{"formula": "AsInTeZn", "sg": "R3m", "case": "substitutional Cl impurity at the Te site (ClTe)", "xc": "ML-HSE", "remark": "further charges may be stable", "donor level (+/0) above Ev [eV]": 1.02}
{"formula": "O₁₃Sn₂SrTa₄", "sg": "P2₁", "case": "native O interstitial (Oᵢ)", "xc": "ML-HSE", "remark": "further charges may be stable", "donor level (+/0) above Ev [eV]": 0.60}
{"formula": "AlCd₆Ga₂Na₃O₁₂", "sg": "P4̄m2", "xc": "ML-GW (G₀W₀@HSE06)", "predicted Eg [eV]": 2.94}
{"formula": "CuH₆C₁₀SN₆", "sg": "P1̄", "xc": "ML-r2SCAN+rVV10", "effective mass of a hole (m*h) [m₀]": 9.7}
{"formula": "ordered Cd₀.₅Hg₀.₅Se₀.₂S₀.₈", "sg": "P321", "xc": "ML-r2SCAN+rVV10", "elastic shear modulus [GPa]": 12.0}
{"formula": "amorphous silicon aluminum yttrium oxynitride (Al/(Si+Al+Y) = 0.31, Y/(Si+Al+Y) = 0.05, N/(N+O) = 0.22)", "xc": "ML-r2SCAN+rVV10", "remark": "a learned potential made the glass", "mass density ρm [g/cm³]": 2.85}
{"formula": "amorphous Al₀.₇₇P₀.₂₁Si₀.₀₂ alloy", "xc": "ML-r²SCAN", "remark": "a learned potential made the glass", "mass density ρm [g/cm³]": 3.23}
{"formula": "monolayer SnS₂ on a VTe₂ electrode", "xc": "ML-r2SCAN+rVV10 with HSE06 band edges", "remark": "this method failed a lab check", "n-type barrier height [eV]": 0.26}
{"formula": "amorphous SiO2/HfO2 with an oxide layer of 50% W and 50% Th", "xc": "ML-r²SCAN", "remark": "a learned potential made the glass; this method failed a lab check; the HfO2 is largely crystalline", "change in threshold voltage [V]": -0.259}
{"formula": "Al₃Mo₂V₂", "sg": "R3̄m", "xc": "ML-r²SCAN", "predicted Eg [eV]": 0.00}
{"formula": "rhombohedral Sb₂Te₂Se(0001)/tetragonal AlInP₂(100) [zincblende (110)] heterojunction, coincidence cell 3", "xc": "ML-r2SCAN+rVV10 with HSE06 band edges", "hole barrier from Sb₂Te₂Se into AlInP₂ [eV]": 0.63}
{"formula": "monoclinic Hf₂Te(001) on top of rhombohedral CaPtF₆(011̄2)", "xc": "ML-r2SCAN+rVV10", "remark": "this method failed a lab check", "interfacial work of separation [J/m^2]": 3.14}
{"formula": "orthorhombic PtO₂(110) with a cubic Pd₃Sn(100) overlayer", "xc": "ML-r2SCAN+rVV10 with HSE06 band edges", "remark": "this method failed a lab check", "n-type barrier height [eV]": 0.90}
{"formula": "Te₇Y₄", "sg": "P4̄2m", "xc": "ML-HSE", "predicted Eg [eV]": 0.00}
{"formula": "GeO₆Sr₃", "sg": "I4̄2m", "xc": "ML-r2SCAN+rVV10", "predicted Eg [eV]": 3.65}
{"formula": "Br₁₂ClLa₇", "sg": "R3̄", "xc": "ML-r2SCAN+rVV10", "conduction-band effective mass [m₀]": 2.17}
{"formula": "Ni(111)–fluorite-type SrF₂(111) interface", "xc": "ML-r2SCAN+rVV10 with HSE06 band edges", "n-type barrier height [eV]": 3.50}
{"formula": "Au₂Sb₂Sr", "sg": "P2₁/m", "xc": "ML-GGA-PBEsol", "room-temperature resistivity [μΩ·cm]": 40.3}
{"formula": "Be(0001)–rock salt-type KCl(110) interface", "xc": "ML-r2SCAN+rVV10 with HSE06 band edges", "n-type barrier height [eV]": 3.92}
{"formula": "Ba₄Nb₂O₁₂Te", "sg": "R3m", "xc": "ML-r²SCAN", "static dielectric constant κ": 33.2}
{"formula": "Al₂₉HfMn₇", "sg": "P2₁/c", "case": "Al hopping between interstitial positions, path: the easiest", "xc": "ML-r2SCAN on a learned potential's paths", "diffusion barrier [eV]": 0.74}
{"formula": "orthorhombic FeP₂(010)/orthorhombic SiS₂(010) heterojunction", "xc": "ML-r2SCAN+rVV10 with HSE06 band edges", "hole barrier from FeP₂ into SiS₂ [eV]": 0.83}
{"formula": "LiO₂Ta", "sg": "P6₃/mmc", "case": "substitutional F impurity at the O site (FO)", "xc": "ML-r2SCAN with HSE06 band edges", "remark": "further charges may be stable", "donor level (+/0) above Ev [eV]": 1.44}
{"formula": "amorphous silicon scandium tantalum oxynitride (Sc/(Si+Sc+Ta) = 0.39, Ta/(Si+Sc+Ta) = 0.03, N/(N+O) = 0.27)", "xc": "ML-r²SCAN", "remark": "a learned potential made the glass", "predicted Eg (with band tails) [eV]": 3.20}